Estimated by a model fitted to DFT

film of MoP(10-11) (P-6m2) on TaSi2(10-10) (P6_422) by surrogate r2SCAN+rVV10 => W_sep 3.28 J/m^2